Estimated by a model fitted to DFT

estimated r²SCAN+rVV10 run on P63/mmc Ru(10-10) on P21/c Pd7Se2(10-1) finished: W_sep = 3.8 J/m^2
estimated r²SCAN+rVV10 run on cubic TaIr3(111) deposited on orthorhombic ZrSi(001) finished: W_sep = 4.4 J/m^2
estimated r²SCAN+rVV10 run on orthorhombic PtGe2(010) deposited on tetragonal InGaSb2(001) [zincblende (100)] (remark: this method failed a lab check: work of separation) finished: W_sep = 1.1 J/m^2
estimated r²SCAN+rVV10 run on hexagonal AlN(0001)A deposited on rhombohedral MgPSe3(0001) finished: W_sep = 0.8 J/m^2
estimated r²SCAN+rVV10 run on cubic LaPb3(111) deposited on monoclinic Nb2Se(100) finished: W_sep = 1.4 J/m^2
estimated r²SCAN+rVV10 run on hexagonal La(0001) deposited on cubic Ba3SnO(111) finished: W_sep = 1.6 J/m^2
estimated r²SCAN+rVV10 run on L12 ThRh3(111) deposited on hexagonal Zr(0001) finished: W_sep = 4.4 J/m^2